# Machine-learning estimates for known or invented materials (not calculations)

ML-r²SCAN with hybrid band edges run on ML WS2 with a Nb0.8Hf0.2O2.4 overlayer (remark: a learned potential made the glass; this method failed a lab check) finished: electron barrier = 0.12 eV
ML-r2SCAN run on TlGeI3 (11-20) surface in R3m, no. 160 finished: ionization energy = 5.67 eV
ML-r2SCAN run on Re on Cd2SeTe(110) finished: interface energy = 1.61 J/m²
ML-GW (G0W0 from r²SCAN) run on Ga2P2O7F2 in R3, no. 146 finished: estimated band gap = 8.55 eV
ML-HSE06 run on K2NpCrO6 in Fm-3m, no. 225 finished: estimated band gap = 1.95 eV
ML-HSE06 run on Li2C2O4·6H2O in P-1, no. 2, v_H defect (remark: further charges may be stable) finished: transition level above valence band (+1/0) = 1.31 eV
ML-r²SCAN+rVV10 with HSE06 band edges run on Cr(100)/ML BiOCl junction (remark: this method failed a lab check) finished: electron barrier = -0.39 eV
ML-r²SCAN+rVV10 run on LaBi(100) [Fm-3m] grown on Ta3N5(110) [Cmcm] (remark: this method failed a lab check) finished: work of separation = 0.97 J/m²
ML-r²SCAN on a learned potential's paths run on Na3TaO4 in I-43m, Na migration by the vacancy mechanism, charge: 1, path: the easiest finished: migration barrier = 0.45 eV
ML-r²SCAN with HSE06 band edges run on Dy on AlN(0001) (remark: this method failed a lab check; 4f levels left out) finished: electron barrier = 2.01 eV
ML-r²SCAN+rVV10 run on monolayer antimonene on AuAl2(111) finished: unrelaxed work of separation = 0.87 J/m²
an ML model of a learned potential run on amorphous As28Ge16S56 finished: density = 2.91 g/cm³
ML-r²SCAN+rVV10 run on Pb(001) on MoB(110) (α-MoB structure) (remark: this method failed a lab check) finished: work of separation = 1.54 J/m²
ML-r2SCAN run on ruthenium containing dissolved iridium at 700 kelvin finished: free energy of segregation to grain boundaries = -0.16 eV
ML-r2SCAN run on MoRh2Cu in Pmmn, no. 59 finished: estimated band gap = 0.00 eV
ML-r2SCAN run on Mg3InAs3 (0001) surface in R3m, no. 160 finished: surface energy = 0.55 J/m2
ML-r2SCAN run on PtBaF6 in C2, no. 5 finished: estimated band gap = 3.11 eV
ML-r²SCAN+rVV10 run on MoNI3 in P-1, no. 2 finished: shear modulus = 7.0 GPa
ML-r2SCAN run on Mg7Sn5 (13-1) surface in C2/m, no. 12 finished: work function = 3.95 eV
ML-HSE06 run on amorphous Ti51Te41Y8 oxynitride with 34% N (remark: a learned potential made the glass) finished: estimated gap with tail states = 2.58 eV
ML-HSE06 run on C7H6Cu2I2N2 in P21/c finished: estimated band gap = 2.34 eV
ML-r²SCAN+rVV10 with HSE06 band edges run on BaF2(111) [Fm-3m] on top of MgO(100) [Fm-3m] finished: valence offset (film less substrate) = -3.40 eV
an ML model of a learned potential run on amorphous Ge18S10Se45Te27 finished: density = 4.35 g/cm³
ML-r²SCAN+rVV10 run on K2BiScTe4 in P2/m finished: estimated band gap = 1.62 eV
an ML model of a dielectric-dependent hybrid + spin-orbit coupling run on LaIn0.25Lu0.75O3/K0.5Na0.5SbO3 on SrTiO3(001) (remark: this method failed a lab check) finished: hole barrier from the first layer into the second = 1.13 eV
ML-r²SCAN+rVV10 run on Ca2SnSe4 in P4mm, no. 99 finished: mean lattice thermal conductivity with one isotope of each element at 300 K by the Boltzmann equation in r2SCAN = 1.65 W/(m K)
ML-r²SCAN with HSE06 band edges run on Ca2Sn7O16 in P-4b2, no. 117, Sb_Sn defect, in the growth that favours it most (remark: further charges may be stable) finished: formation energy with Fermi level in mid gap = -1.27 eV
ML-r²SCANh run on Zn3Ga2O6 in R3m, no. 160 finished: static permittivity = 11.1
ML-r²SCAN+rVV10 with HSE06 band edges run on Im-3m Fe(100) on Pm-3m KMnF3(100) (remark: this method failed a lab check) finished: electron barrier = 2.55 eV
ML-r²SCAN+rVV10 with HSE06 band edges run on monolayer PtSe2 on Cd(10-10) (remark: this method failed a lab check) finished: electron barrier = 0.68 eV
ML-r2SCAN run on TiSn3Te5S in R-3, no. 148, Sn_Te + Te_Sn antisite pair, charge: 0 finished: energy to exchange two nearby atoms = 1.18 eV
ML-r2SCAN run on Cs3Bi2V3O12 in R-3c, no. 167 finished: mean electron mass = 3.7 m_e